These calculated values have been blurred a little, so none is exact.

For MoTe2 on MoSSe (remark: this method failed a lab check: barrier for holes), the approximate r²SCAN+rVV10 with HSE06 band edges valence band offset E_v(bottom layer) − E_v(top layer) is -0.88 eV.
The lowest energy found relative to the nearest-neighbour configuration for defects 4.74 Å apart in charge state -1 that approximate r²SCAN assigns to the Sr-F pair (Sr_{Hf}–F_{O}) in HZO (Pc, an ordered alloy) is 0.42 eV.
Modelling the As-on-Si substitution with 5 Ti and 2 Si neighbours in the film of the a-Ti0.50Si0.50-on-Si contact (site 11, sample 6) with approximate r²SCAN (VASP, relaxed, k points: 4), one finds that the energy of segregation from the bulk is about -0.31 eV.
At the approximate r²SCAN level, the upper-bound estimate of the (1 0 0) in-plane migration energy barrier for C interstitial migration in monoclinic hafnia (P21/c, q=+4) is 1.7 eV.
Method: approximate HSE; property: double acceptor level (-1/-2) above E_v; structure: F on O's site next to Hf on La's site in hexagonal La2O3 (P-3m1); value: about 4.9 eV.
Our approximate HSE06 + spin-orbit coupling estimate of the valence band offset E_v(first layer) − E_v(second layer) for Zn0.8125Cd0.1875S0.875Te0.125/Cd0.125Mg0.875S0.9375Se0.0625 grown on GaAs(001) is about 1.3 eV.
At the approximate PBE0 level, the double acceptor level (-1/-2) above E_v for Ge on Si's site next to a vacancy of N in β-Si3N4 (P63/m) is 5.4 eV.
Q: What is the approximate r²SCAN+rVV10 work of separation per unit area for Fd-3m MgCu2(110) on Cmce Ga(111)? A: about 2.34 J/m2.
The conduction band offset E_c(second layer) − E_c(first layer) that approximate HSE06 + spin-orbit coupling assigns to Ga0.625In0.375P/AlAs grown on GaAs(110) is about -0.4 eV.
For Ga2AsP(100) [zincblende (110)] with a MoO3(100) overlayer, approximate r²SCAN+rVV10 with HSE06 band edges gives the valence band offset E_v(film) − E_v(substrate) as about -3.09 eV.
In this work, the migration barrier in all three dimensions for In migration by the interstitial mechanism in CaF2 (Fm-3m, fluorite-type, charge +1) (remark: r2SCAN's barrier changed by -0.34 eV from the smaller supercell to the larger, so it may not be converged in the cell's size) at the approximate HSE level is 1.3 eV.
Note on Pnma HfSi(001) on Fm-3m Yb(111): work of separation per unit area with approximate r²SCAN+rVV10 is 2.31 J/m2.
Here the metastable transition level (+5/+4) below E_c for the Li-S pair (Li_{i}–S_{O}) in monoclinic hafnia (P21/c) (remark: S_O–Li_i(+5) may not be converged; a level of S_O–Li_i may be missing) is given by approximate HSE as about 3.30 eV.
Based on approximate HSE, the binding energy (neutral defects, positive if bound) for the Zn-F pair (Zn_{Ga}–F_{O}) in β-gallium(III) oxide (C2/m) is estimated at 4.4 eV.
Checked the approximate r²SCAN with HSE06 band edges Schottky barrier Φ_p for the AuCu/AlSb(001) interface (remark: this method failed its lab check) and got 0.39 eV.
Within approximate r²SCAN+rVV10 with HSE06 band edges, the valence band offset E_v(film) − E_v(substrate) for polar orthorhombic ZrO2(110) with a RbSmS2(10-14) overlayer (remark: 4f levels left out) comes to about 1.93 eV.
With exchange and correlation described by approximate r²SCAN, the segregation energy E_seg from the Al0.25Ga0.75As interior for Al- or Ga-site In at the Al0.25Ga0.75As-on-GaAs(001) interface (1.56×10¹⁴ per cm²) is -0.1 eV.
Our approximate r²SCAN+rVV10 with HSE06 band edges estimate of the conduction band offset E_c(top layer) − E_c(bottom layer) for the 2D heterostructure Bi2Te2Se/In2Se3-oct is about 0.33 eV.
